Machine-learning estimates, not calculations

ML-r2SCAN+rVV10 gives TiPtGe(100) [F-43m] covered by AlInAs2(100) [P-4m2] [zincblende (110)] a work per unit area to separate the interface into two free surfaces of 1.75 J m⁻². ML-r2SCAN+rVV10 predicts that InSiTe3(0001) [P-31m] covered by Cr(100) [Im-3m] (remark: this method failed a lab check: work of separation) has a work per unit area to separate the interface into two free surfaces of 1.36 J m⁻². ML-r2SCAN+rVV10 gives V3B2(201) [P4/mbm] covered by ScAl3(100) [Pm-3m] a work per unit area to separate the interface into two free surfaces of 3.72 J m⁻². ML-r2SCAN+rVV10 gives NiAl(110) deposited on OsB2(210) (remark: this method has passed no lab check, and failed one on pairs that react) a reversible work per unit area to separate the interface into two free surfaces of 3.18 J m⁻². ML-r2SCAN+rVV10 gives BeSiN2(010) [Pna21] covered by Ti9Se2(010) [Pbam] (remark: this method failed a lab check: work of separation) a work per unit area to separate the interface into two free surfaces of 2.43 J m⁻². ML-r2SCAN+rVV10 predicts that Ho(0001) [P63/mmc] covered by K(110) [Im-3m] has a work per unit area to separate the interface into two free surfaces of 0.72 J m⁻². ML-r2SCAN+rVV10 predicts that Al4C3(0001) [R-3m] covered by PbSe(111) [Fm-3m] has a work per unit area to separate the interface into two free surfaces of 0.45 J m⁻². ML-r2SCAN+rVV10 gives LaCuO3(10-14) [R-3c] covered by HoTl(110) [Pm-3m] a work per unit area to separate the interface into two free surfaces of 4.46 J m⁻². ML-r2SCAN+rVV10 gives P-6m2 ZrTe(10-11) on Pnma TiB(001) a work per unit area to separate the interface into two free surfaces of 2.91 J m⁻². ML-r2SCAN+rVV10 gives W(110) [Im-3m] covered by TaN(10-10) [P-62m] a work per unit area to separate the interface into two free surfaces of 4.76 J m⁻². ML-r2SCAN+rVV10 predicts that CaHBr(001) [P4/nmm] covered by BaWO4(001) [I41/a] has a work per unit area to separate the interface into two free surfaces of 0.42 J m⁻². ML-r2SCAN+rVV10 gives GaAs(100) [F-43m] covered by LuIr2(100) [Fd-3m] (remark: this method failed a lab check: work of separation) a work per unit area to separate the interface into two free surfaces of 2.78 J m⁻². ML-r2SCAN+rVV10 gives CuTe(001) [Pmmn] covered by PdSi(011) [Pnma] a work per unit area to separate the interface into two free surfaces of 0.61 J m⁻². ML-r2SCAN+rVV10 gives Fe(110) on HfO2(001) (baddeleyite structure) (remark: this method failed a lab check: a work of adhesion's change between two substrates) a reversible work per unit area to separate the interface into two free surfaces of 1.84 J m⁻². ML-r2SCAN+rVV10 predicts that Fd-3m La2Sn2O7(100) on P4/nmm BiOF(001) has a work per unit area to separate the interface into two free surfaces of 0.84 J m⁻². ML-r2SCAN+rVV10 gives KF(100) [Fm-3m] covered by Y2MoO6(010) [C2/c] a work per unit area to separate the interface into two free surfaces of 0.69 J m⁻².